Learned estimates of DFT results for real and hypothetical materials.

Calculations on single-layer InSe in contact with PdBi2 with ML-r2SCAN+rVV10 yield an unrelaxed work of adhesion of 0.33 J/m².
Calculations on single-layer WSi2N4 in contact with CoSi2(110) with ML-r2SCAN+rVV10 yield an unrelaxed work of adhesion of 0.35 J/m².
With ML-r2SCAN+rVV10, we obtain for single-layer WS2 in contact with Ni(111) an unrelaxed work of adhesion of 1.23 J/m².
With ML-r2SCAN+rVV10, we obtain for monolayer Sb2Te3 on ZrTe2 an unrelaxed work of adhesion of 0.26 J/m².
With ML-r2SCAN+rVV10, we obtain for single-layer MoSe2 in contact with Td-WTe2 an unrelaxed work of adhesion of 0.27 J/m².
With ML-r2SCAN+rVV10, we obtain for single-layer HfSe2 in contact with IrTe2 an unrelaxed work of adhesion of 0.28 J/m².
With ML-r2SCAN+rVV10, we obtain for single-layer MoSSe (Se side down) in contact with Sn(100) an unrelaxed work of adhesion of 0.41 J/m².
With ML-r2SCAN+rVV10, we obtain for single-layer ZrSe2 in contact with Ag(111) an unrelaxed work of adhesion of 0.84 J/m².
With ML-r2SCAN+rVV10, we obtain for single-layer ZrNCl in contact with Bi(01-12) an unrelaxed work of adhesion of 0.25 J/m².
Calculations on single-layer SnS2 in contact with ZrTe2 with ML-r2SCAN+rVV10 yield an unrelaxed work of adhesion of 0.22 J/m².
Calculations on single-layer WSSe (Se side down) in contact with NiTe2 with ML-r2SCAN+rVV10 yield an unrelaxed work of adhesion of 0.30 J/m².
With ML-r2SCAN+rVV10, we obtain for single-layer SnS in contact with Ir(100) an unrelaxed work of adhesion of 2.86 J/m².
With ML-r2SCAN+rVV10, we obtain for monolayer α-In2Se3 (octahedral In down) on NiSi2(111) an unrelaxed work of adhesion of 0.80 J/m².
Calculations on single-layer WSi2N4 in contact with Ag(111) with ML-r2SCAN+rVV10 yield an unrelaxed work of adhesion of 0.45 J/m².
Calculations on single-layer HfS2 in contact with Ir(111) with ML-r2SCAN+rVV10 yield an unrelaxed work of adhesion of 1.37 J/m².
With ML-r2SCAN+rVV10, we obtain for monolayer ZrS2 on Ta2Se an unrelaxed work of adhesion of 0.43 J/m².
With ML-r2SCAN+rVV10, we obtain for single-layer MoS2 in contact with ZrTe2 an unrelaxed work of adhesion of 0.26 J/m².
Calculations on single-layer PdSe2 in contact with Ta2Se with ML-r2SCAN+rVV10 yield an unrelaxed work of adhesion of 0.37 J/m².
Calculations on monolayer Bi2Te3 on Rh(111) with ML-r2SCAN+rVV10 yield an unrelaxed work of adhesion of 1.89 J/m².
With ML-r2SCAN+rVV10, we obtain for monolayer MoSe2 on 1T-TaS2 an unrelaxed work of adhesion of 0.34 J/m².
With ML-r2SCAN+rVV10, we obtain for monolayer SnSe on Cu3Au(111) an unrelaxed work of adhesion of 1.01 J/m².
With ML-r2SCAN+rVV10, we obtain for monolayer h-BN on ZrN(100) an unrelaxed work of adhesion of 0.47 J/m².
With ML-r2SCAN+rVV10, we obtain for monolayer MoSSe (Se side down) on TiTe2 an unrelaxed work of adhesion of 0.28 J/m².
With ML-r2SCAN+rVV10, we obtain for single-layer ZrS3 in contact with Cu(111) an unrelaxed work of adhesion of 1.50 J/m².
With ML-r2SCAN+rVV10, we obtain for single-layer Bi2Te3 in contact with Pt(110) an unrelaxed work of adhesion of 2.72 J/m².
Calculations on single-layer HfS2 in contact with As(01-12) with ML-r2SCAN+rVV10 yield an unrelaxed work of adhesion of 0.34 J/m².
Calculations on monolayer ZrSe3 on Au(100) with ML-r2SCAN+rVV10 yield an unrelaxed work of adhesion of 1.02 J/m².
With ML-r2SCAN+rVV10, we obtain for single-layer Sb2Te3 in contact with CoSi2(110) an unrelaxed work of adhesion of 1.19 J/m².
Calculations on single-layer PdS2 in contact with Co(0001) with ML-r2SCAN+rVV10 yield an unrelaxed work of adhesion of 2.22 J/m².
Calculations on single-layer SnSe2 in contact with Rh(111) with ML-r2SCAN+rVV10 yield an unrelaxed work of adhesion of 3.25 J/m².
With ML-r2SCAN+rVV10, we obtain for single-layer PtTe2 in contact with CuZn(110) an unrelaxed work of adhesion of 0.96 J/m².
Calculations on single-layer arsenene in contact with IrO2(110) with ML-r2SCAN+rVV10 yield an unrelaxed work of adhesion of 2.10 J/m².